Rough figures, taken from calculations and perturbed at random

approximate HSE06 run on monoclinic hafnium dioxide in P2₁/c, vacancy-Y pair (V_O–Y_Hf) finished: transition level above valence band (-1/-2) = 5.78 eV
approximate HSE06 run on HfZrO4 in Pc, Ta on Hf's site next to a vacancy of Hf, an ordered alloy (remark: Ta_Hf–v_Hf(-4) may not be converged) finished: transition level above valence band (-3/-4) = 5.04 eV
approximate HSE06 run on sapphire (aluminium oxide), Y-Hf pair (Y_Al–Hf_Al) (remark: some electrons of Hf_Al–Y_Al(-2) may be the host's own; some electrons of Hf_Al–Y_Al(-3) may be the host's own) finished: transition level above valence band (-2/-3) = 7.94 eV
approximate HSE06 run on cubic Sc2O3 in Ia-3, Sc vacancy (remark: the host may rearrange around v_Sc(+2); the host may rearrange around v_Sc(+1); a lower state of v_Sc(+2) may be missing) finished: transition level above valence band (+2/+1) = 0.47 eV
approximate HSE06 run on m-zirconium oxide, H-Mg pair (Hᵢ–Mg_Zr) (remark: the host may rearrange around Mg_Zr–H_i(+1)) finished: transition level above valence band (+1/-1) = 0.94 eV
approximate HSE06 run on 4H-SiC in P63mc, P on Si's site next to interstitial C finished: transition level above valence band (+3/+2) = -0.04 eV
approximate HSE06 run on wurtzite zinc(II) oxide, N-Li pair (N_O–Li_Zn) (remark: the host may rearrange around Li_Zn–N_O(+4); the host may rearrange around Li_Zn–N_O(+2)) finished: transition level above valence band (+4/+2) = 0.2 eV
approximate HSE06 run on β-Si3N4 in P63/m, C on Si's site next to Ge on Si's site finished: transition level above valence band (+1/0) = 0.78 eV